| crystal | theory | remark | interlayer separation energy [J/m2] |
|---|---|---|---|
| MoO₂I₂ homobilayer | ML-r2SCAN+rVV10 | this method failed a lab check | 0.26 |
| bilayer Bi2S3 | ML-r2SCAN+rVV10 | this method failed a lab check | 0.27 |
| Co₂Te₅ homobilayer | ML-r2SCAN+rVV10 | this method failed a lab check | 0.68 |
| bilayer ScAgP2S6 | ML-r2SCAN+rVV10 | this method failed a lab check | 0.24 |
| CrGaS₃ homobilayer | ML-r2SCAN+rVV10 | this method failed a lab check | 0.28 |
| bilayer PbF4 | ML-r2SCAN+rVV10 | this method failed a lab check | 0.44 |
| LuI₃ homobilayer | ML-r2SCAN+rVV10 | this method failed a lab check | 0.18 |
| Hg₃SbSe₄I homobilayer | ML-r2SCAN+rVV10 | this method failed a lab check | 0.34 |